Every entry in this file is a machine-learned estimate of what the listed functional would return, not a calculated or measured result. Some random noise has been added.

For reference, the ML-predicted r2SCAN interface segregation energy (referenced to the dopant inside the semiconductor, negative if the best interface site attracts it) for Ga on a host lattice site sitting between the Sr film and the SiGe(001) surface (remark: an idealized interface) is -1.0 eV.
Within ML-predicted HSE06, the neutral binding energy (referenced to the two isolated neutral defects, positive if pairing is favoured) for the nearest-neighbour pair of Ta at a site normally held by Ge and the Mn-on-Si substitution in SiGe, ordered as zinc blende (the real alloy is random) comes to 2.8 eV.
ML-predicted r2SCAN predicts the interface segregation energy for one Zn atom in place of a host Si atom at the interface that SiGe(001) forms with LuSi (remark: an idealized interface) to be -1.67 eV.
When an interface between In and Si(111) containing substitutional Se (remark: an idealized interface) is treated with ML-predicted r2SCAN, the dopant segregation energy (positive if the dopant prefers the semiconductor interior to every interface site) is -1.7 eV.
When B at an interstitial site at the buried interface of Lu5Si3 (relaxed from COD 7222809)-covered Ge(001) (remark: an idealized interface) is treated with ML-predicted r2SCAN, the best-site segregation energy is -3.12 eV.
The ML-predicted r2SCAN dopant segregation energy (positive if the dopant prefers the semiconductor interior to every interface site) for one Fe atom in an interstitial position at the buried interface of amorphous Y0.6B0.4O1.5-covered Si(001) (remark: an idealized interface; a learned potential made the glass) is 0.3 eV.
In this work, the interfacial work of separation (both surfaces relaxed, impurity retained by the one that binds it more strongly) for K(110) on TiC(110) (rock salt structure) with H impurities at 3.4e14 cm⁻² between them (remark: this method has passed no lab check, and failed one on pairs that react) at the ML-predicted r2SCAN+rVV10 level is 0.87 J/m².
As for Mn at an interstitial site in the first coordination shell of Ta on the Mo sublattice in bulk 2H-MoS2, the complex binding energy (sum of the two neutral formation energies minus that of the neutral pair) with ML-predicted HSE06 comes out at 1.3 eV.
The table lists the ML-predicted r2SCAN+rVV10 relaxed work of separation (impurity left on the energetically preferred surface) for the Au(001)/ScB2(10-11) (aluminium diboride structure) interface with 1.1e15 F atoms per square centimetre (remark: this method has passed no lab check, and failed one on pairs that react) as 0.4 J/m2.
The ML-predicted HSE06 functional places the binding energy (energy released when two neutral defects form a neutral pair) for a pair of adjacent defects in Ge comprising the F interstitial and one Cd atom in place of a host Ge atom at 1.3 eV.
The predicted energy of segregation (dopant at the optimal interface site minus dopant in the semiconductor) for the Ta_i defect at the NiSi/SiGe(110) interface (remark: an idealized interface), using ML-predicted r2SCAN, is -2.7 eV.
[ML-predicted HSE06] The total vacancy-dopant binding energy for a cluster of three Al and one Se substituted next to a vacancy in silicon (remark: all defects neutral) is 5.7 eV.
For the bulk-to-interface transfer energy (dopant energy at the best interface site minus that in the semiconductor) of substitutional Mg on the Si site placed at the IrGa (relaxed from COD 1523837)-on-Si(110) interface (remark: an idealized interface), ML-predicted r2SCAN yields -4.1 eV.
In ML-predicted r2SCAN, the relaxed adhesion energy (work per area to split the interface, minimized over which surface keeps the impurity) associated with Pt(001) on GaPO4(01-12) (berlinite structure) with 6.7e14 O atoms per square centimetre where the two meet (remark: not checked against measurements) is 0.0 J/m2.
